Ba2CaBi2 (space group Cmc21, no. 36), K_Ba / ML-HSE06 (remark: further charges may be stable) / (-1/0) thermodynamic transition level above the valence band edge 0.04 eV
Gd2BiO2 (space group I4/mmm), (301) surface / ML-r2SCAN / surface energy σ 0.87 J/m²
Li2IrRuO5 (space group P-1) / ML-r2SCAN+D4 / K0 124 GPa
CaGe2O5(2 1 0) surface (space group Pbam, no. 55) / ML-r2SCAN / surface energy σ 1.10 J/m²
In0.25Ga0.75As0.0625Sb0.9375/In0.9375Al0.0625As on AlSb(001) / ML-HSE06 with spin–orbit coupling (remark: this method failed a lab check) / barrier height for electrons going from the first layer to the second layer -0.60 eV
Hf2Cu/InGaAs2 (001) interface / ML-r2SCAN with HSE06 band edges (remark: this method failed a lab check) / barrier height ΦBn -0.18 eV
Y2HgO4(0 0 1) surface (space group C2/m, no. 12), from the bulk band edges / ML-r2SCAN / ionization potential (IP) 6.40 eV
Si5P3H (space group R3) / ML-r2SCAN+rVV10 / effective hole mass 0.63 m0